Estimates for ideal, clean interfaces

| Crystal | Theory | Remark | Interfacial work of separation [J m⁻²] |
|---|---|---|---|
| I4/m Hf5Te4 (110) on a P-3m1 SrMg2As2 (0001) substrate | ML-r2SCAN+rVV10 | this method failed a lab check: work of separation | 0.59 |